Pt(110)/single-layer SnO junction / ML-r2SCAN+rVV10 / unrelaxed work of adhesion 2.98 J m-2
Sc(10$\bar{1}$0)/single-layer HfSe$_{2}$ junction / ML-r2SCAN+rVV10 / unrelaxed work of adhesion 2.23 J m-2
Ru(0001)/single-layer GaSe junction / ML-r2SCAN+rVV10 / unrelaxed work of adhesion 1.14 J m-2
monolayer ZrS2 on Rh(100) / ML-r2SCAN+rVV10 / unrelaxed work of adhesion 2.31 J m-2